# Output of a DFT surrogate for known or invented materials (not simulated directly)

ML-r2SCAN+rVV10 run on Ca2N/antimonene monolayer junction finished: unrelaxed work of separation = 1.77 J/m²
ML-r²SCAN run on ScHfW3C5 in Pmm2 finished: bulk modulus = 308 GPa
ML-HSE06+SOC run on InP/In0.1875Al0.8125As0.375Sb0.625 on InP(001) (remark: this method failed a lab check) finished: hole barrier from the first layer into the second = -0.73 eV
ML-r²SCAN run on Bi3Cr on amorphous HfO2 (remark: a learned potential made the glass; this method failed a lab check) finished: effective work function = 4.30 eV